# Learned estimates of DFT results

compound, space group, method, C12 [GPa]
Mg4InGe, #12, ML-r2SCAN, 33
Y4In5Ge2, #10, ML-r2SCAN, 43
Na2GeO2, #15, ML-r²SCAN+U, 25
Cr2YMgTe4, P2/m, ML-r²SCAN+rVV10, 36
Ba2Ir2Ge2B, #12, ML-r2SCAN, 34
BaSn2O5, #12, ML-r2SCAN, 79
MgB2Te4, #166, ML-r²SCAN+rVV10, 29
Np3CrBi5, #193, ML-r²SCAN+rVV10, 44
CrHfSbO6, P42nm, ML-r²SCAN+U, 193
YCo2Sb2, #129, ML-r2SCAN, 69
PdCu5Sb3, #59, ML-r2SCAN, 84
NaLa3Po2S2O13, #8, ML-r2SCAN, 42
PaNi6P5, #1, ML-r2SCAN, 120
BaCoZn2Ga, #123, ML-r2SCAN, 10
SrPt5As2, Immm, ML-r2SCAN, 115
ScReP2, #166, ML-r2SCAN, 110